Surrogate-model predictions

Calculations on P63/mmc Hf(10-11) on Pnnm FeAs2(010) with estimated r2SCAN+rVV10 (remark: this method failed a lab check: work of separation) yield an ideal work of separation of 3.3 J/m2.
With estimated r2SCAN+rVV10, we obtain for Pd(100) [Fm-3m] on top of Cu2ZnSnS4(100) [I-4] (remark: this method failed a lab check: work of separation) an ideal work of separation of 2.4 J/m2.
Calculations on P-3m1 Rb2PtC2(10-10) on Pnma NaMgF3(010) with estimated r2SCAN+rVV10 yield an ideal work of separation of 0.3 J/m2.
With estimated r2SCAN+rVV10, we obtain for P63/mmc CuS(0001) on P63/mcm Hf5Si3(0001) an ideal work of separation of 4.2 J/m2.
With estimated r2SCAN+rVV10, we obtain for TaP(101) [I41md] on top of MgAg(110) [Pm-3m] an ideal work of separation of 2 J/m2.
With estimated r2SCAN+rVV10, we obtain for Pd3B(001) [Pnma] on top of CoGe2(201) [Cmce] an ideal work of separation of 2.8 J/m2.
Calculations on Pm-3m BaZrO3(100) on Fm-3m NaCl(100) with estimated r2SCAN+rVV10 yield an ideal work of separation of 0.6 J/m2.
Calculations on NiSi(011) [Pnma] on top of Ti3O(10-10) [P-31c] with estimated r2SCAN+rVV10 yield an ideal work of separation of 3.8 J/m2.
Calculations on I4/mmm NbPd3(112) on Pm-3m TbZn(110) with estimated r2SCAN+rVV10 yield an ideal work of separation of 3.3 J/m2.
Calculations on TiSe2(0001) [P-3m1] on top of Sc3InN(100) [Pm-3m] with estimated r2SCAN+rVV10 yield an ideal work of separation of 1.8 J/m2.
With estimated r2SCAN+rVV10, we obtain for Fm-3m NbN(100) on P42/mmc PtS(001) (remark: this method failed a lab check: work of separation) an ideal work of separation of 1.1 J/m2.
With estimated r2SCAN+rVV10, we obtain for Er(0001) [P63/mmc] on top of Fe3Al2Si4(001) [Cmcm] an ideal work of separation of 3.9 J/m2.